Estimates, from a fitted model

Columns: ML-estimated isotropic shear modulus [GPa]; ML-estimated enthalpy of formation [eV/at.]
Ca(HS)2 11.6 -1.09
VRh2 (P6222) 110 -0.33
PtS2O5 14.4 -1.07
cubic CrNiGe (Fm-3m) 54 -0.24
Cr0.95Fe0.05 115 0.08
CsBaZnCl5 9.2 -2.28
Sm2CaAl2O7 109 -3.65
cubic Pr0.7Ga0.3 (Fm-3m) 19.7 -0.46
tetragonal Zr1.4Ni2Sn1.6 (P4_2/mnm) 68 -0.63
ZrNiSe3 27.8 -1.02
Ba0.92Ni4Sb8.05Sn3.95 43.1 -0.31
Nb0.13Ir0.87 211 -0.31
TbGa5Co0.9Pt0.1 58 -0.47
TiN0.4O1.6 99 -2.84
Na5Mo21Se23 20.2 -0.67
Zn3Sb1.99Te0.01 19.2 -0.12